ML estimates for real and hypothetical materials

ML-r2SCAN run on HfTaGe in P4/nmm, (001) surface finished: surface energy = 2.20 J/m²
ML-r2SCAN run on Al1 O4 Rh1 Sr1 in Fmmm, (105) surface plane finished: surface energy = 1.39 J/m²
ML-r2SCAN run on Mg2 Tb1 in R-3m, (10-14) surface plane finished: surface energy = 0.99 J/m²
ML-r2SCAN run on Cs5 Nd1 S6 Te4 Ti2 in P-4, (001) surface plane finished: surface energy = 0.17 J/m²
ML-r2SCAN run on Na3BaCa3 in P-6m2, (11-21) surface finished: surface energy = 0.34 J/m²
ML-r2SCAN run on KNaCdP2O7 in P21/c, (010) surface finished: surface energy = 0.52 J/m²
ML-r2SCAN run on Mg15CdTe8S8 in C2, (100) surface finished: surface energy = 0.51 J/m²
ML-r2SCAN run on NaCaSn2F10·2H2O in C2/m, (101) surface plane finished: surface energy = 0.20 J/m²